# Properties predicted by machine learning for possibly hypothetical materials

ML-r2SCAN meta-GGA run on Ta₂ZrAl₂ (P4/mbm) finished: B0 = 158 GPa
ML-r²SCAN+U run on V₄O₅F₇ (P1) finished: B0 = 39.4 GPa
ML-r²SCAN+rVV10 run on Mo₁₇PtS₃₆ (I4̄2d) finished: B0 = 51.5 GPa
ML-r2SCAN meta-GGA run on LuBiSc2(BO3)4 (P1) finished: B0 = 139 GPa
ML-r2SCAN meta-GGA run on Sc6Hf(CN2)2N6 (C2/m) finished: B0 = 154 GPa
ML-r2SCAN meta-GGA run on Zr₅Al₂SiN (C2/m) finished: B0 = 135 GPa
ML-r²SCAN+rVV10 run on CsNi₂As₂ (I4/mmm) finished: B0 = 48.4 GPa
ML-r²SCAN+rVV10 run on CsAlSn₄O₁₀ (P4/mmm) finished: B0 = 129 GPa
ML-r2SCAN meta-GGA run on Hf₂SiO₆ (P321) finished: B0 = 229 GPa
ML-r2SCAN meta-GGA run on La₃GaSi₃ (Imm2) finished: B0 = 73 GPa
ML-r2SCAN meta-GGA run on Ba3Sr2Ca4Al6O18 (I4/mmm) finished: B0 = 120 GPa
ML-DFT (PBEsol) run on HfSc3Zn6Ni2Rh4 (Amm2) finished: B0 = 144 GPa
ML-r2SCAN meta-GGA run on MgZnPdO₄ (Imma) finished: B0 = 164 GPa
ML-r2SCAN meta-GGA run on MgGaRhW (P4/mmm) finished: B0 = 166 GPa
ML-r²SCAN+rVV10 run on Co₂Th₃N₅ (Immm) finished: B0 = 209 GPa
ML-r²SCAN+rVV10 run on Sn₃Te₂S₂ (C2/m) finished: B0 = 27.3 GPa